# Approximate values from a learned model (not calculations)

With ML-r2SCAN+rVV10, we obtain for Ba2CaSb6 (P4332, no. 212) an imaginary part of the dielectric constant due to interband transitions at 0.75 eV of 28.6.